## RaAg2S2 (I4/mmm)
ML-r2SCAN results
estimated band gap: 1.2 eV